Surrogate-model predictions

ML-r²SCAN+rVV10 gives orthorhombic PtGe2(101) deposited on hexagonal Nb2AlC(0001) a separation work of 3.94 J/m2.

ML-r²SCAN+rVV10 gives I4/mmm WSi2(101) on Pm-3m ThRh3(100) a separation work of 5.12 J/m2.

ML-r²SCAN+rVV10 predicts that L21 Co2MnAl(100) deposited on orthorhombic SrNbO3(010) has a separation work of 3.49 J/m2.

ML-r²SCAN+rVV10 gives the TaN-ended ε-TaN-structured TaN(11−21)–Rh(001) interface (remark: this method has passed no lab check, and failed one on pairs that react) an ideal work of separation (W_sep) of 4.33 J/m2.

ML-r²SCAN+rVV10 gives P6/mmm SrPd5(0001) on P63/mmc Dy(10-10) a separation work of 4.02 J/m2.

ML-r²SCAN+rVV10 predicts that the N-ended Ti3AlN(001)–Bi(0001) interface (remark: this method has passed no lab check, and failed one on pairs that react) has an ideal work of separation (W_sep) of 1.45 J/m2.

ML-r²SCAN+rVV10 gives Fd-3m Pd13Te3(100) on P42/mnm MgF2(100) (remark: this method failed a lab check: work of separation) a separation work of 0.46 J/m2.

ML-r²SCAN+rVV10 predicts that tetragonal Mo5Si3(110) deposited on rhombohedral RbHoSe2(10-11) (remark: this method failed a lab check: work of separation) has a separation work of 1.34 J/m2.